Estimates, from a fitted model

Columns: ML-estimated band gap [eV]; ML-estimated heat conductivity [W/(m K)]; ML-estimated melting temperature T_m [kelvins]; ML-estimated bulk modulus [GPa]
Te₀.₉₈Se₀.₀₂, 0.35, 1.54, 680, 19.5
Sr₀.₀₃Ba₀.₉₇FeCuS₃, 0.83, 1.45, 1300, 48.2
Rb2NaYI6, 3.70, 0.50, 880, 12.3
Cu₂HgGeO₄, 1.33, 2.22, 1100, 101
Cs₂Zn₂B₂Sb₂O₉, 3.95, 1.44, 1100, 36.8
NaV₂H₅O₈, 3.16, 1.69, 640, 34.7
Mn₃S₄, 1.49, 2.29, 1300, 54
KBr0.99Cl0.01, 7.23, 3.28, 990, 15.3
RbSb2Br6Cl, 2.87, 0.378, 520, 12.7
Tl₆Cu(TeS₅)₂, 1.15, 0.51, 740, 27.5
GaP₀.₉₅Sb₀.₀₅, 2.10, 34.1, 1500, 85
Cs₃Sb₀.₁₃Bi₁.₈₇Cl₉, 3.07, 0.297, 930, 13.8
Si0.85Ir0.15O2, 3.19, 4.97, 1400, 51
Te2Bi2O7, 3.10, 1.31, 1100, 50.0
Sr2ZnS2Cu2Se2, 2.28, 1.20, 1400, 58
Rb₃La₀.₉₉Ce₀.₀₁P₂O₈, 7.41, 1.38, 1500, 52
Cs₂NbAgO₄, 3.54, 0.79, 1100, 33.7
SrCaCuO₃, 1.57, 2.87, 2000, 115
Rb0.7K0.3HS, 4.19, 1.20, 570, 13.0
Ba0.32Nd3.68S3Br6, 3.30, 0.65, 1200, 38.6
La4Bi3I3O9, 2.56, 1.26, 1600, 59
AgLi₂PO₄, 4.15, 1.68, 1100, 75
TeAuBr, 1.46, 0.71, 660, 24.3
LaOBiTe0.4S1.6 (P4/nmm), 0.64, 1.27, 1400, 60